ML-r2SCAN gives cubic CsK₂Pb₃O₃F₃ (space group F4̄3m) (T = 300 K) an isotopically pure lattice thermal conductivity of 0.9 W/(m K).

ML-r2SCAN gives tetragonal AgAsN₂ (space group I4̄2d) a mean lattice thermal conductivity with one isotope of each element at 300 K by the Boltzmann equation in r2SCAN of 8 W/(m K).

ML-r2SCAN predicts that triclinic ZnGeSbP (space group P1) (T = 300 K) has an isotopically pure lattice thermal conductivity of 17 W/(m K).

ML-r2SCAN gives rhombohedral MgNb₂O₃(PO₄)₂ (space group R3̄c) a mean lattice thermal conductivity with one isotope of each element at 300 K by the Boltzmann equation in r2SCAN of 3.1 W/(m K).